Estimates from a network trained on simulations for possibly hypothetical materials (not calculations)

Task: estimate the ML-r2SCAN meta-GGA result for the (101) surface of La3Zr2In3NO [I4/mmm].
Answer: specific surface energy 1.09 J/m^2

Task: estimate the ML-r2SCAN meta-GGA result for the cubic SbY6Zn (331) surface [P-43m].
Answer: specific surface energy 1.00 J/m^2

Q: What does ML-r2SCAN meta-GGA give for the (100) surface of BaMo2S7 [Pa-3]?
A: The specific surface energy is 0.20 J/m^2.

Q: What does ML-r2SCAN meta-GGA give for the rhombohedral Cr4MgS8 (11-20) surface [R3m]?
A: The specific surface energy is 0.60 J/m^2.

Q: What does ML-r2SCAN meta-GGA give for the (012) surface of La3InSe6 [P21212]?
A: The specific surface energy is 0.58 J/m^2.

Q: What does ML-r²SCAN+D4 give for the orthorhombic CaO4Tm2 (101) surface [Pnma]?
A: The specific surface energy is 1.47 J/m^2.

Q: What does ML-r2SCAN meta-GGA give for the (100) surface of BaNi5Ga3 [P2/m]?
A: The specific surface energy is 1.06 J/m^2.

Q: What does ML-r²SCAN+rVV10 give for the monoclinic LiMgNaSiTe4 (011) surface [Pc]?
A: The specific surface energy is 0.33 J/m^2.

Q: What does ML-r²SCAN+rVV10 give for the rhombohedral Mg5S4Te (0001) surface [R3m]?
A: The specific surface energy is 0.67 J/m^2.

Task: estimate the ML-r2SCAN meta-GGA result for the (101) surface of YNiGa2Al2 [Cmcm].
Answer: specific surface energy 1.26 J/m^2

Task: estimate the ML-r2SCAN meta-GGA result for the orthorhombic AsRb3S2Se2 (100) surface [Pnma].
Answer: specific surface energy 0.20 J/m^2

Task: estimate the ML-r²SCAN+rVV10 result for the (120) surface of Bi2MoO6 [Aea2].
Answer: specific surface energy 0.79 J/m^2

Task: estimate the ML-r2SCAN meta-GGA result for the orthorhombic Ca3Co7Mn2 (117) surface [Fmmm].
Answer: specific surface energy 1.32 J/m^2

Q: What does ML-r2SCAN meta-GGA give for the (110) surface of CuCr2O2(AsO4) [C2/c]?
A: The specific surface energy is 0.80 J/m^2.

Q: What does ML-r2SCAN meta-GGA give for the orthorhombic Pb2SnY (112) surface [Cmcm]?
A: The specific surface energy is 0.49 J/m^2.

Task: estimate the ML-r²SCAN+D4 result for the (10-10) surface of KBaMg2AgAs3 [P63mc].
Answer: specific surface energy 0.58 J/m^2

Q: What does ML-r2SCAN meta-GGA give for the hexagonal Ga4Li2Mg (21-30) surface [P63/mmc]?
A: The specific surface energy is 0.78 J/m^2.

Task: estimate the ML-r2SCAN meta-GGA result for the orthorhombic LaRh5Si2 (001) surface [Immm].
Answer: specific surface energy 1.85 J/m^2

Task: estimate the ML-r2SCAN meta-GGA result for the (211) surface of La3Rh4Ge13 [Pm-3n].
Answer: specific surface energy 0.99 J/m^2

Task: estimate the ML-r2SCAN meta-GGA result for the tetragonal Al4CoGe2U2 (102) surface [I4/mmm].
Answer: specific surface energy 1.44 J/m^2

Task: estimate the ML-r2SCAN meta-GGA result for the orthorhombic NiO5SrY2 (010) surface [Immm].
Answer: specific surface energy 1.06 J/m^2

Q: What does ML-r2SCAN meta-GGA give for the tetragonal AlGe5Rh10 (332) surface [I422]?
A: The specific surface energy is 1.78 J/m^2.

Task: estimate the ML-r2SCAN meta-GGA result for the (113) surface of Ba4SiGeO [P21/m].
Answer: specific surface energy 0.46 J/m^2

Q: What does ML-r2SCAN meta-GGA give for the cubic Cd12Hg3SrTe16 (100) surface [I-43m]?
A: The specific surface energy is 0.29 J/m^2.

Q: What does ML-r2SCAN meta-GGA give for the rhombohedral CSnV2 (10-14) surface [R-3m]?
A: The specific surface energy is 1.38 J/m^2.

Task: estimate the ML-r²SCAN+rVV10 result for the rock-salt magnesia (100) surface.
Answer: specific surface energy 1.24 J/m^2

Q: What does ML-r²SCAN+rVV10 give for the orthorhombic Ag3SbSe4 (010) surface [Pmn21]?
A: The specific surface energy is 0.26 J/m^2.

Q: What does ML-GGA-PBEsol give for the tetragonal BaIrP2 (001) surface [P4/nmm]?
A: The specific surface energy is 0.50 J/m^2.

Q: What does ML-r2SCAN meta-GGA give for the (113) surface of Ni6BeCa5 [P4/mmm]?
A: The specific surface energy is 0.82 J/m^2.

Q: What does ML-r2SCAN meta-GGA give for the (001) surface of Au3Sn2 [Fdd2]?
A: The specific surface energy is 0.54 J/m^2.

Task: estimate the ML-r2SCAN meta-GGA result for the tetragonal B2CCo2Tm (101) surface [I4/mmm].
Answer: specific surface energy 2.36 J/m^2

Task: estimate the ML-r2SCAN meta-GGA result for the hexagonal C2La2Ti2W (10-13) surface [P-6m2].
Answer: specific surface energy 1.32 J/m^2